1. amorphous Si–B–Ti–O–N (28.3 at.% Si, 3.4 at.% B, 2.8 at.% Ti, 62.3 at.% O and 3.3 at.% N): ML-r2SCAN+rVV10 (remark: a learned potential made the glass) ΔE_form -2.83 eV/atom
2. monolayer PdS2 on VS2: ML-r2SCAN+rVV10 with HSE06 band edges (remark: this method failed a lab check) electron injection barrier 1.44 eV
3. amorphous SbSe (atomic ratio Sb:Se = 14:86): ML-r2SCAN+D3 (remark: a learned potential made the glass) energy of formation per atom 0.03 eV/atom
4. C5H9P3O2 (space group P21/c): ML-r2SCAN+rVV10 valence-band hole effective mass 5.8 m_0
5. RbNa3WO5 (space group C2/m): ML-r2SCANh estimated E_g 5.13 eV
6. Lu2O7V2 (space group Fd-3m, cubic): ML-PBEsol+U static dielectric constant κ 168
7. La5Sn3 (space group P63/mcm, hexagonal), (11-22) facet: ML-r2SCAN+rVV10 surface formation energy 0.94 J/m²
8. Ba2SrMo3Ir3B6 (space group F222): ML-r2SCAN meta-GGA shear modulus μ 60 GPa
9. La3InO6 (space group R-3): ML-r2SCAN0 ε_inf 3.63
10. CuHf3Pd3Sn4 (space group Pm, monoclinic): ML-HSE06 hybrid DFT estimated E_g 0.00 eV
11. Ca4HfN4 (space group P-1, triclinic): ML-r2SCAN meta-GGA r2SCAN-calculated ε_inf 5.44
12. Sc3RuC4/Ga2AsSb(110) interface: ML-r2SCAN with HSE06 band edges (remark: this method failed a lab check) electron injection barrier 0.01 eV
13. GeP3 (space group P-4m2), (110) surface: an ML model of the study of adsorption in HSE06+D4 (starting from r2SCAN's structures) O adsorption energy (HSE06+D4) 0.20 eV
14. amorphous GeTeSe (atomic ratio Ge:Te:Se = 18:58:24): ML-r2SCAN+rVV10 (remark: a learned potential made the glass) E-modulus 17.7 GPa
15. N3Sr2V (space group C2/c, monoclinic), S on the N site: ML-r2SCAN with HSE06 band edges (remark: further charges may be stable) (0/+) donor level above the valence band 1.97 eV
16. AlS6Tb3 (space group Cmc21, orthorhombic): ML-HSE06 hybrid DFT ε_inf 5.53